Estimated by a model fitted to DFT

[ML-predicted r2SCAN+rVV10] cubic manganese selenide (100) on tetragonal Sr4As2O(001): work per unit area to separate the interface into two free surfaces = 0.8 J m⁻²
[ML-predicted r2SCAN+rVV10] L10 platinum manganese (001) on cubic cobalt aluminide (110): work per unit area to separate the interface into two free surfaces = 4.1 J m⁻²
[ML-predicted r2SCAN+rVV10] orthorhombic calcium chloride (100) on hexagonal lanthanum fluoride selenide (10-10): work per unit area to separate the interface into two free surfaces = 0.4 J m⁻²
[ML-predicted r2SCAN+rVV10] C2/m Ni3Sn4(20-1) on P21/m V2O5(001) (remark: this method failed a lab check: work of separation): work per unit area to separate the interface into two free surfaces = 1 J m⁻²
[ML-predicted r2SCAN+rVV10] Fm-3m TaN(100) on Pm-3m Sr3SnO(100): work per unit area to separate the interface into two free surfaces = 1.6 J m⁻²
[ML-predicted r2SCAN+rVV10] MoSi2-type TaNi2(001) on orthorhombic Pd3S(001): work per unit area to separate the interface into two free surfaces = 4.1 J m⁻²
[ML-predicted r2SCAN+rVV10] F-43m ZnS(110) on Immm CsO(011): work per unit area to separate the interface into two free surfaces = 0.3 J m⁻²
[ML-predicted r2SCAN+rVV10] hexagonal thallium indium disulfide (10-10) on cubic lithium bromide (100): work per unit area to separate the interface into two free surfaces = 0.3 J m⁻²
[ML-predicted r2SCAN+rVV10] rhombohedral alumina(0001) on cubic lithium sulfide (111): work per unit area to separate the interface into two free surfaces = 1.7 J m⁻²
[ML-predicted r2SCAN+rVV10] rutile iridium oxide (100) on bcc potassium(100): work per unit area to separate the interface into two free surfaces = 2.4 J m⁻²
[ML-predicted r2SCAN+rVV10] tetragonal tantalum dioxide (110) on rhombohedral RbErO2(0001) (remark: this method failed a lab check: work of separation): work per unit area to separate the interface into two free surfaces = 0.4 J m⁻²
[ML-predicted r2SCAN+rVV10] cerium(111) deposited on ditungsten carbide (111) (remark: this method has passed no lab check, and failed one on pairs that react): reversible work per unit area to separate the interface into two free surfaces = 3.7 J m⁻²
[ML-predicted r2SCAN+rVV10] tetragonal Zr5Te4(100) on fluorite-type nickel disilicide (110): work per unit area to separate the interface into two free surfaces = 1.2 J m⁻²
[ML-predicted r2SCAN+rVV10] tetragonal digallium pentatelluride (100) on rhombohedral Ba2PCl(01-12): work per unit area to separate the interface into two free surfaces = 0.6 J m⁻²
[ML-predicted r2SCAN+rVV10] F-43m ZnS(100) on Fm-3m CdO(100): work per unit area to separate the interface into two free surfaces = 0.9 J m⁻²
[ML-predicted r2SCAN+rVV10] tin(100) deposited on nickel disilicide (110) (remark: this method has passed no lab check, and failed one on pairs that react): reversible work per unit area to separate the interface into two free surfaces = 1.3 J m⁻²